{"formula": "monoclinic Ba₂ScMg₂Ag₄", "sg": "C2/m", "xc": "ML-r2SCAN+rVV10", "formation energy per atom [eV per atom]": -0.18}
{"formula": "monoclinic Ag₃(PO₄)₂", "sg": "P2₁/c", "xc": "ML-r2SCAN", "predicted bandgap [eV]": 0.23}
{"formula": "rhombohedral As₂S₂Se", "sg": "R3̄m", "xc": "ML-r2SCAN+rVV10", "remark": "without LO-TO splitting", "highest Γ-point phonon frequency [cm-1]": 315}
{"formula": "tetragonal Bi₃YSn₁₂", "sg": "P4/mmm", "xc": "ML-r2SCAN", "plasma frequency [eV]": 6.78}
{"formula": "monoclinic NdEr₃S₆(100)", "sg": "P2₁/m", "xc": "ML-r2SCAN+rVV10", "surface formation energy [J/m²]": 0.98}
{"formula": "KSiF6", "sg": "R-3", "case": "(01-12) surface, from the bulk band edges", "xc": "ML-r2SCAN", "ionization potential (IP) [eV]": 9.76}
{"formula": "amorphous Si48Hf36Al16 oxide", "xc": "ML-r2SCAN+rVV10", "remark": "a learned potential made the glass", "E [GPa]": 92}
{"formula": "hexagonal Ti₃W₂B₄C₃(101̄2)", "sg": "P6̄m2", "xc": "ML-r2SCAN", "work function [eV]": 4.28}